compound	symmetry	case	functional	formation energy [eV]
Sc3InSe2O4	Cmm2	neutral In vacancy, In-rich	ML-r2SCAN+rVV10	3.27
orthorhombic Ge3TeSe2	Cmc2_1	V_Te⁰, Te-rich	ML-r2SCAN+rVV10	1.87
monoclinic Sc4GeTe4	C2/m	V_Ge⁰, Ge-rich	ML-r2SCAN+rVV10	2.67
tetragonal HfV2MnFe5Al3	I-4m2	Vac_Fe⁰, Fe-rich	ML-DFT-r2SCAN	1.17
triclinic barium orthovanadate	P-1	Vac_V⁰, V-rich	ML-DFT-r2SCAN	12.53
Ag4IBrCl2	I-4	neutral I vacancy, I-rich	ML-r2SCAN+rVV10	2.28
rhombohedral carbon monoxide	R-3m	V_O⁰, O-rich	ML-r2SCAN+rVV10	3.76
tetragonal Ti2CN	P4/nmm	V_N⁰, N-rich	ML-DFT-r2SCAN	2.89
rhombohedral Sr6BiTl(BO3)6	R-3	V_O⁰, O-rich	ML-DFT-r2SCAN	3.17
CaPd2AsN	Cmcm	neutral As vacancy, As-rich	ML-DFT-r2SCAN	2.22
trigonal La4Mg3ScIn4Ir2	P3m1	V_In⁰, In-rich	ML-DFT-r2SCAN	1.90
Ag3Zn7Cl16	Pm	neutral Ag vacancy, Ag-rich	ML-r2SCAN+rVV10	0.40
Tl3AsS3	R3m	neutral As vacancy, As-rich	ML-r2SCAN+rVV10	1.91
monoclinic Tl2PbThSe4	P2/m	V_Th⁰, Th-rich	ML-r2SCAN+rVV10	7.32
orthorhombic HfMnSi2	Immm	V_Si⁰, Si-rich	ML-DFT-r2SCAN	2.26
tetragonal TiPd2	I4/mmm	V_Ti⁰, Ti-rich	ML-DFT-r2SCAN	2.92